Surrogate-model predictions

IrGe (011)/MoN (101̄1) by estimated r2SCAN+rVV10 → separation work 3.22 J/m^2
Na₂PtO₂ (011)/Si₂N₂O (110) by estimated r2SCAN+rVV10 → separation work 1.78 J/m^2
Ir₂Si (010)/Mg (0001) by estimated r2SCAN+rVV10 → separation work 3.3 J/m^2
TbZn (110)/HfB₂ (101̄1) by estimated r2SCAN+rVV10 → separation work 2.86 J/m^2
Pm-3m TbZn(110) on Pm-3m PdCu3(100) by estimated r2SCAN+rVV10 → separation work 3.29 J/m^2
Co₂Al₉ (011)/NdZn (110) by estimated r2SCAN+rVV10 → separation work 2.37 J/m^2
I-43d Bi4Si3O12(100) on Pbcn AlTaO4(010) by estimated r2SCAN+rVV10 → separation work 1.32 J/m^2
TiAl (101)/LaGa₂ (0001) by estimated r2SCAN+rVV10 → separation work 2.78 J/m^2
NiMnSb (111)/Sc₅Si₃ (0001) by estimated r2SCAN+rVV10 → separation work 2.82 J/m^2
Ti₅Se₄ (100)/LaZn₅ (0001) by estimated r2SCAN+rVV10 → separation work 1.28 J/m^2
WTe₂ (001)/cubic GaN (110) by estimated r2SCAN+rVV10 (remark: this method failed a lab check: work of separation) → separation work 0.45 J/m^2
Pbcn V2C(110) on Pm-3m FeNi3(110) by estimated r2SCAN+rVV10 → separation work 5.73 J/m^2
YCo₅ (0001)/trigonal GeO₂ (101̄0) by estimated r2SCAN+rVV10 (remark: this method failed a lab check: work of separation) → separation work 3.29 J/m^2
Im-3 IrP3(100) on Pnma CaSnO3(010) by estimated r2SCAN+rVV10 → separation work 1.38 J/m^2
Ag (111) bonded to TiSi (001) by estimated r2SCAN+rVV10 (remark: this method has passed no lab check, and failed one on pairs that react) → ideal work of separation (W_sep) 2.16 J/m^2
Cr₃C₂ (100)/Ag (100) by estimated r2SCAN+rVV10 → separation work 2.72 J/m^2